Estimated by a model fitted to DFT

According to ML-estimated r2SCAN+rVV10, orthorhombic LaRh(010) on a monoclinic HfTe3(001) substrate has a work of separation (WoS) of 1.5 J m⁻². According to ML-estimated r2SCAN+rVV10, cubic Pt(100) on a tetragonal AgAlSe2(110) substrate (remark: this method failed a lab check: work of separation) has a work of separation (WoS) of 2.3 J m⁻². At the ML-estimated r2SCAN+rVV10 level, orthorhombic InS(010) on a rhombohedral NaErS2(10-11) substrate shows a work of separation (WoS) of 0.8 J m⁻². According to ML-estimated r2SCAN+rVV10, orthorhombic Ru2Si(001) on a tetragonal Hf3Si2(111) substrate has a work of separation (WoS) of 4.4 J m⁻².